Task: estimate the ML-r2SCAN+rVV10 result for NaTaB₂O₆ [R3̄].
Answer: net magnetic moment 0.00 μB/atom

Q: What does ML-r2SCAN give for Dy₄Ag₃Se₁₁ (dysprosium silver selenide) [C2/m]?
A: The hydrostatic bulk modulus is 55 GPa.

Task: estimate the ML-r2SCAN result for ordered Rb₁.₂₅Li₃.₇₅Sn₀.₇₅Ge₂.₂₅Sb [Amm2].
Answer: vibrational free energy (200 K) 6 meV/atom

Task: estimate the ML-r2SCAN+U shifted to the HSE06 gap result for AcMn₄O₁₀B₃ [Cm].
Answer: onset of direct absorption at 1 per μm 4.6 eV